A fitted model's guesses for possibly hypothetical materials (not first-principles results).

When Al0.5625Ga0.4375As0.875Sb0.125/In0.25Ga0.75P on Al0.8125Ga0.1875P(110) is calculated with ML-HSE06+SOC (remark: this method failed a lab check), the electron barrier from the first layer into the second is 0.36 eV. When GaAs/Al0.6875Ga0.3125P on Ge(110) is calculated with ML-HSE06+SOC (remark: this method failed a lab check), the electron barrier from the first layer into the second is -0.04 eV. We ran ML-HSE06+SOC on the InxGa1−xAs (x = 0.3125)/In0.0625Al0.875Ga0.0625P heterojunction grown on GaAs(001) (remark: this method failed a lab check) and found that its electron barrier from the first layer into the second is 0.08 eV. When the AlxGa1−xAs (x = 0.125)/In0.6875Al0.3125As0.8125Sb0.1875 heterojunction grown on In0.3Ga0.7As(001) is calculated with ML-HSE06+SOC (remark: this method failed a lab check), the electron barrier from the first layer into the second is -0.11 eV. We ran ML-HSE06+SOC on Al0.3125Ga0.6875As0.75Sb0.25/In0.6875Ga0.3125As0.1875P0.8125 on InP(001) (remark: this method failed a lab check) and found that its electron barrier from the first layer into the second is -0.28 eV. When the AlxGa1−xAs (x = 0.8125)/AlAs1−xPx (x = 0.125) heterojunction grown on Al0.875Ga0.125As(110) is calculated with ML-HSE06+SOC (remark: this method failed a lab check), the electron barrier from the first layer into the second is -0.15 eV. When Si/Si0.875Ge0.125 on MgS0.9375Te0.0625(110) is calculated with ML-HSE06+SOC (remark: this method failed a lab check), the electron barrier from the first layer into the second is 0.08 eV. When GaAs/In0.3125Al0.6875As0.8125P0.1875 on GaAs(001) is calculated with ML-HSE06+SOC (remark: this method failed a lab check), the electron barrier from the first layer into the second is 0.17 eV.